A fitted model's guesses for known or invented materials (not simulated directly):

| Crystal | Space group | Case | Functional | Remark | Result |
|---|---|---|---|---|---|
| TaSi2 on c-BN(001) | - | - | ML-DFT (r2SCAN) | - | interfacial energy 4.26 J/m2 |
| amorphous Pb71Nb22Cu7 | - | - | ML-DFT (r2SCAN) | a learned potential made the glass | gravimetric density 9.19 g/cm^3 |
| Rb2BaO2 (101) | P2_1/c | from the bulk band edges | ML-hybrid DFT (HSE06) | - | ionisation energy 2.60 eV |
| HoCu4Al8 | P-3m1 | - | ML-DFT (r2SCAN) | - | electrical resistivity at 300 K 12.4 uOhm cm |
| Ni2Rh2O5 (01-1) | P1 | from the bulk band edges | ML-r2SCAN+U | - | ionisation energy 5.07 eV |
| amorphous Si0.81Al0.16Sc0.03O1.905 | - | - | ML-DFT (r2SCAN) | a learned potential made the glass | estimated band gap including tail states 4.78 eV |
| amorphous Si0.78Al0.18B0.04O1.89 | - | - | ML-DFT (r2SCAN) | a learned potential made the glass | ε(0) 4.19 |
| Cd3SeS2 | P-3m1 | - | an ML model of a calculation of effective masses (r2SCAN on HSE06's structure, without spin-orbit coupling) | - | ⟨mh*⟩ 0.67 mₑ |